Compound & Symmetry & Case & Method & Result \\
\hline
(31-1)-oriented Pd3Te4 surface & C2/m & - & an ML model of the study of adsorption in HSE06+D4 (starting from r2SCAN's structures) & E_ads(S) from HSE06+D4 0.38 eV \\
(100)-oriented Zn2SbAs3 surface & Cmc21 & - & ML-RPBE & RPBE adsorption energy of O 1.40 eV \\
(106)-oriented LaRh2SnGe surface & P4/nmm & - & ML-r2SCAN & O adsorption energy (r2SCAN) -1.02 eV \\
PrCu2Si2C & P4/mmm & (001) surface & ML-RPBE & energy of adsorption of CH3 (GGA-RPBE) 0.48 eV \\
(21-30)-oriented Hf3Ru3GeGa2 surface & P-62m & - & ML-BEEF-vdW, on RPBE's structures & O adsorption energy (BEEF-vdW) -2.28 eV \\
(10-1)-oriented CsBi3O6 surface & C2/m & - & ML-RPBE & RPBE adsorption energy of H -1.09 eV \\
(0001)-oriented Co2ZrSn surface & P63/mmc & - & an ML model of the study of adsorption in HSE06 (starting from r2SCAN's structures) & hybrid-DFT (HSE06) adsorption energy for *O -2.04 eV \\
(01-15)-oriented Zn5InTe6 surface & R3m & - & ML-RPBE & RPBE adsorption energy of N 1.60 eV \\
Sr2CaPd3As4 & P-4m2 & (001) surface & an ML model of the study of adsorption in HSE06+D4 (starting from r2SCAN's structures) & E_ads(N) from HSE06+D4 0.64 eV \\
YMgO & Cmce & (001) surface & ML-RPBE & RPBE adsorption energy of N -1.15 eV \\
NbNSe & Pmmn & (010) surface & an ML model of the study of adsorption in HSE06 (starting from r2SCAN's structures) & hybrid-DFT (HSE06) adsorption energy for *O 2.10 eV \\
(001)-oriented Sc6CRu2 surface & C2/m & - & an ML model of the study of adsorption in HSE06+D4 (starting from r2SCAN's structures) & E_ads(N) from HSE06+D4 -2.49 eV \\
Ba2MgAu3Sn4 & P-4m2 & (100) surface & ML-RPBE & RPBE adsorption energy of C 3.68 eV \\
(001)-oriented Mg3PtRuCu4Si6 surface & P-4m2 & - & ML-RPBE & RPBE adsorption energy of C 3.23 eV \\
Ti2Cu2Be15 & R-3m & (0001) surface & ML-RPBE & RPBE adsorption energy of O -2.41 eV \\
(131)-oriented YHfSi3 surface & Cmmm & - & ML-RPBE & RPBE adsorption energy of H -0.32 eV \\
ThRh3O2 & P6/mmm & (10-11) surface & ML-r2SCAN & H adsorption energy (r2SCAN) -0.78 eV \\
(100)-oriented Pd4Pt9 surface & C2/m & - & an ML model of the study of adsorption in HSE06+D4 (starting from r2SCAN's structures) & E_ads(H) from HSE06+D4 -0.81 eV \\
RhIr3SiGe3 & Pm & (001) surface & ML-RPBE & RPBE adsorption energy of Cl -0.95 eV \\
Nb2W2Mo3 & Cmmm & (201) surface & ML-RPBE & energy of adsorption of OH (GGA-RPBE) -1.29 eV \\
Al3InGe2BiSb5 & Cc & (001) surface & an ML model of the study of adsorption in HSE06 (starting from r2SCAN's structures) & hybrid-DFT (HSE06) adsorption energy for *S -0.53 eV \\
PdLiS & P213 & (100) surface & ML-RPBE & energy of adsorption of OH (GGA-RPBE) 0.16 eV \\
V2GeNiAs2 & P21/m & (100) surface & ML-r2SCAN & H adsorption energy (r2SCAN) -0.21 eV \\
(100)-oriented Rb4OsO4 surface & C2/m & - & ML-BEEF-vdW, on RPBE's structures & E_ads of CO (BEEF-vdW) -0.69 eV \\
(100)-oriented Pd6InBi11 surface & Cm & - & ML-RPBE & energy of adsorption of HCOO (GGA-RPBE) -0.63 eV \\
diplatinum silicide (Pt2Si) & P-62m & (11-21)-oriented surface & ML-RPBE & RPBE adsorption energy of Cl -0.78 eV \\
(001)-oriented Sr2Mn6NiW3O18 surface & P42/mmc & - & ML-RPBE & RPBE adsorption energy of C 3.96 eV \\
(131)-oriented Mo5CaN6 surface & C2/m & - & an ML model of the study of adsorption in HSE06 (starting from r2SCAN's structures) & E_ads of CO (HSE06) -1.35 eV \\
(0001)-oriented BaFe surface & P63/mmc & - & ML-RPBE & RPBE adsorption energy of H -0.37 eV \\
(110)-oriented Al2V surface & Pnnm & - & ML-RPBE & energy of adsorption of CH3 (GGA-RPBE) 0.53 eV \\
TlPo2 & Pnnm & (110) surface & ML-r2SCAN & adsorption energy of CO calculated with the r²SCAN functional -0.13 eV \\
(100)-oriented SnV2O7 surface & Pa-3 & - & an ML model of the study of adsorption in HSE06 (starting from r2SCAN's structures) & E_ads of OH (HSE06) 2.02 eV \\